Please note that all values here are machine-learned estimates of the indicated method's results, not actual calculations or measurements. Some random noise has been added.

We report the ML-r²SCAN+rVV10 interfacial work of separation for an interface holding hydrogen impurities at 3.8e14 cm⁻² between Co (0001) and Ta-ended TaN (10-11) (tungsten carbide structure) (remark: this method has passed no lab check, and failed one on pairs that react) as 3.8 J/m2.
Next is AgMg (110)/MoB2 (10-14) (rhombohedral MoB2 type) with an amount of nitrogen equivalent to 0.17 ML between film and substrate (remark: this method has passed no lab check, and failed one on pairs that react), where ML-r²SCAN+rVV10 puts the relaxed separation work at 2.5 J/m2.
Estimated work of separation (relaxed, with the impurity staying on whichever surface gives the lower energy) for a layer of Cr (110) on a substrate of NbO (110) (niobium monoxide type) with 1/4 ML of aluminum sandwiched between them (remark: this method has passed no lab check, and failed one on pairs that react) (ML-r²SCAN+rVV10): 3.2 J/m2.
[ML-r²SCAN+rVV10] The work of separation after relaxation for the Al3Sc (111)/Ta2C (0001) (anti-CdI2 type) interface with 2.8e14 carbon atoms per square centimetre (remark: this method has passed no lab check, and failed one on pairs that react) is about 3.9 J/m2.
As for Pd (111) deposited over titanium impurities at 2.6e14 cm⁻² on ZrO2 (210) (polar orthorhombic hafnia structure) (remark: not checked against measurements), the work of separation after relaxation with ML-r²SCAN comes out at about 1.6 J/m2.
ML-r²SCAN+rVV10 predicts the work of separation (relaxed, with the impurity staying on whichever surface gives the lower energy) for HfO2 (111) (baddeleyite structure) covered first with 0.44 ML of silicon and then with Cu (111) (remark: this method failed a lab check: a work of adhesion's change between two substrates) to be 0.9 J/m2.
Q: What is the ML-r²SCAN interfacial work of separation (both surfaces relaxed, impurity retained by the one that binds it more strongly) for a layer of NiAl (110) on a substrate of B-ended ZrB2 (0001) (aluminium diboride type) with chlorine at an areal density of 13.8 nm^-2 sandwiched between them (remark: not checked against measurements)? A: about 1.26 J/m2.
